# Properties predicted by machine learning for known or invented materials

Task: estimate the ML-r2SCAN with HSE06 band edges result for the ScRh/Ge(111) interface (remark: this method failed a lab check).
Answer: electron injection barrier 0.36 eV

Task: estimate the ML-r2SCAN with HSE06 band edges result for the TiIr₃/Ga₂AsSb(110) interface (remark: this method failed a lab check).
Answer: electron injection barrier 0.13 eV

Q: What does ML-r2SCAN with HSE06 band edges give for the YCu₅/Ga₂AsSb(110) interface (remark: this method failed a lab check)?
A: The electron injection barrier is 0.00 eV.

Q: What does ML-r2SCAN with HSE06 band edges give for the TiAl₂/N-terminated diamond(111) interface (remark: this method failed a lab check)?
A: The electron injection barrier is 1.73 eV.